MgAu/CdZnTe<sub>2</sub>(001) by ML-r²SCAN => specific interfacial energy 0.35 J/m2
HfSi<sub>2</sub>/β-Ga<sub>2</sub>O<sub>3</sub>(001) by ML-r²SCAN => specific interfacial energy -1.11 J/m2
TiOs/Si(110) by ML-r²SCAN => specific interfacial energy 1.02 J/m2
NiB/SiGe(110) by ML-r²SCAN => specific interfacial energy 0.60 J/m2
MoB/InGaP<sub>2</sub>(110) by ML-r²SCAN => specific interfacial energy 1.62 J/m2
ZrZn/β-Ga<sub>2</sub>O<sub>3</sub>(100) by ML-r²SCAN => specific interfacial energy -2.80 J/m2
ScSi/GaAs(001) by ML-r²SCAN => specific interfacial energy -0.26 J/m2
ZrN/CdZnTe<sub>2</sub>(110) by ML-r²SCAN => specific interfacial energy 1.23 J/m2
YNi on AlGaAs2(001) by ML-r²SCAN => specific interfacial energy -1.13 J/m2
TiRh<sub>3</sub>/Ga<sub>2</sub>AsP(001) by ML-r²SCAN => specific interfacial energy 0.13 J/m2
ErPt<sub>3</sub>/BeTe(110) by ML-r²SCAN => specific interfacial energy 0.44 J/m2
CoSi<sub>2</sub>/GaN(10-10) by ML-r²SCAN => specific interfacial energy 1.77 J/m2
TiIr/6H-SiC(0001) by ML-r²SCAN => specific interfacial energy 1.41 J/m2
Er3Si5 on AlGaN2(10-10) by ML-r²SCAN => specific interfacial energy 0.23 J/m2
PdSn<sub>3</sub>/H-terminated diamond(110) by ML-r²SCAN => specific interfacial energy -0.36 J/m2
HfNi<sub>2</sub>Ga/6H-SiC(0001) by ML-r²SCAN => specific interfacial energy 1.46 J/m2
HfSn/6H-SiC(0001) by ML-r²SCAN => specific interfacial energy 1.34 J/m2
Pd<sub>2</sub>Ge/GaP(110) by ML-r²SCAN => specific interfacial energy 0.97 J/m2
Pd2Ga on AlN(000-1) by ML-r²SCAN => specific interfacial energy 2.17 J/m2
IrGa/β-Ga<sub>2</sub>O<sub>3</sub>(001) by ML-r²SCAN => specific interfacial energy 1.05 J/m2
YB12 on CdSe(10-10) by ML-r²SCAN => specific interfacial energy 1.55 J/m2
Ir/3C-SiC(001) by ML-r²SCAN => specific interfacial energy 1.08 J/m2
ZrSi2 on ZnO(0001) by ML-r²SCAN => specific interfacial energy -3.00 J/m2
Pt<sub>2</sub>Si/CdTe(110) by ML-r²SCAN => specific interfacial energy 0.98 J/m2
ScGa<sub>3</sub>/ZnS(110) by ML-r²SCAN => specific interfacial energy -0.14 J/m2
Ta<sub>2</sub>B/In<sub>2</sub>AsP(110) by ML-r²SCAN => specific interfacial energy 1.15 J/m2
Ti<sub>2</sub>In<sub>5</sub>/ZnTe(001) by ML-r²SCAN => specific interfacial energy 0.63 J/m2
TiRh<sub>3</sub>/ZnO(0001) by ML-r²SCAN => specific interfacial energy -0.48 J/m2
Au<sub>3</sub>Cu/Ge(110) by ML-r²SCAN => specific interfacial energy 0.59 J/m2
CrB/InGaAs<sub>2</sub>(110) by ML-r²SCAN => specific interfacial energy 2.07 J/m2
ScSi/H-terminated diamond(110) by ML-r²SCAN => specific interfacial energy 0.57 J/m2
ScCo/Ge(001) by ML-r²SCAN => specific interfacial energy 0.00 J/m2